## junction between β-Al0.75In0.5Ga0.75O3 and β-Al1.5In0.25Ga0.25O3, strained to β-Al0.5In0.5GaO3 (010)
an ML model of a dielectric-dependent hybrid+SOC results
remark: this method failed a lab check
conduction-band edge of β-Al1.5In0.25Ga0.25O3 above that of β-Al0.75In0.5Ga0.75O3: 0.88 eV

## Al3O3(PO4) (space group R3m), Fe on Al's site, in the growth that favours it most
ML-r2SCAN with HSE06 band edges results
remark: further charges may be stable
defect formation energy E^f for a mid-gap Fermi level: 0.42 eV

## junction between PbSnO3 and PbZrO3, strained to Ba0.5Ca0.5HfO3 (001)
an ML model of a dielectric-dependent hybrid+SOC results
remark: this method failed a lab check
valence-band edge of PbSnO3 above that of PbZrO3: -0.33 eV

## TmZrSb (space group I4/mmm)
ML-DFT-r2SCAN results
modulus of rigidity (G): 44.0 GPa